Estimated by a model fitted to DFT

ML-r2SCAN+rVV10 run on orthorhombic FeAl₃Si₂(100)/cubic TiN(100) stack finished: work of separation = 1.3 J/m²
ML-r2SCAN+rVV10 run on P6/mmm TiB2(0001) on P-3c1 Mg4Ta2O9(0001) (remark: this method failed a lab check: work of separation) finished: work of separation = 2.68 J/m²
ML-r2SCAN+rVV10 run on tetragonal ZrH₂(101)/2H-AgAlO₂(101̄0) stack (remark: this method failed a lab check: work of separation) finished: work of separation = 1.56 J/m²
ML-r2SCAN+rVV10 run on trigonal Ge₂As₂Te₅(0001)/cubic GeTe(100) stack finished: work of separation = 0.32 J/m²